Surrogate-model predictions

crystal  method  W$_{sep}$ [J/m^2]
D03 LaMg$_{3}$(110)/Mn5Si3-type Ti$_{5}$Si$_{3}$(10$\bar{1}$0) junction  surrogate r2SCAN+rVV10  2.8
cubic BeS(110)/cubic Rb$_{2}$PbCl$_{6}$(111) junction  surrogate r2SCAN+rVV10  0.2